These calculated values have been blurred a little, so none is exact

At the approximate HSE level, Si on Al's site next to a vacancy of Al in alpha-Al2O3 (R-3c) (remark: Si_Al–v_Al can rearrange into a lower defect; v_Al can rearrange into a lower defect) shows a binding energy (positive if they attract) (Si_Al(+1) + v_Al(-2) → Si_Al–v_Al(-1)) of 1.73 eV.
According to approximate HSE, Si on N's site next to a vacancy of N in beta-Si3N4 (P63/m) has a binding energy (positive if they attract) (Fermi level at the conduction band's bottom) of 0.69 eV.
According to approximate HSE, a pair made of an aluminum-on-gallium substitution and interstitial oxygen (Al_Ga–Oᵢ) in InGaZnO₄ (P2/m, #10) (ordered alloy) has a binding energy (positive if they attract) (Fermi level at the valence band's top) of 0.55 eV.
According to approximate HSE, a pair made of bismuth at a substitutional site and the hydrogen interstitial (Bi_Ge–Hᵢ) in diamond-cubic Ge (Fd-3m, #227) has a binding energy (positive if they attract) (Fermi level at the valence band's top) of 0.58 eV.
At the approximate HSE level, C on O's site next to N on O's site in β-Ga2O3 (C2/m) (remark: the host may rearrange around C_O(+2)) shows a binding energy (positive if they attract) (C_O(+2) + N_O(-1) → C_O–N_O(+1)) of 2.6 eV.
At the approximate HSE level, a pair made of an yttrium-on-germanium substitution and the hydrogen interstitial (Y_Ge–Hᵢ) in hexagonal GeO₂ (remark: Y_Ge can rearrange into a lower defect; the host may rearrange around H_i(-1)) shows a binding energy (positive if they attract) (Fermi level at the conduction band's bottom) of 0.29 eV.
At the approximate HSE level, Pt on Si's site next to interstitial Li in diamond cubic Si (Fd-3m) shows a binding energy (positive if they attract) (Pt_Si(-1) + Li_i(+1) + e⁻ → Pt_Si–Li_i(-1)) of 1.17 eV.
According to approximate HSE, Al on Hf's site next to interstitial Li in monoclinic HfO2 (P21/c) (remark: some electrons of Al_Hf–Li_i(-1) may be the host's own; some electrons of Li_i(-1) may be the host's own) has a binding energy (positive if they attract) (Fermi level at the conduction band's bottom) of 1.03 eV.
According to approximate HSE, a pair made of a tin-on-indium substitution and a titanium-on-indium substitution (Sn_In–Ti_In) in cubic In₂O₃ has a binding energy (positive if they attract) (between neutral defects) of -0.37 eV.
According to approximate HSE, a pair made of an indium-on-gallium substitution and the lithium interstitial (In_Ga–Liᵢ) in wurtzite GaN has a binding energy (positive if they attract) (Fermi level at the valence band's top) of 0.3 eV.
At the approximate HSE level, a pair made of a sulfur-on-phosphorus substitution and a selenium-on-phosphorus substitution (S_P–Se_P) in zinc-blende InP shows a binding energy (positive if they attract) (S_P(+1) + Se_P(+1) → S_P–Se_P(+2)) of -0.33 eV.
According to approximate HSE, a pair made of the hydrogen interstitial and the hydrogen interstitial (Hᵢ–Hᵢ) in c-BN has a binding energy (positive if they attract) (H_i(+1) + H_i(+1) → H_i–H_i(+2)) of -0.35 eV.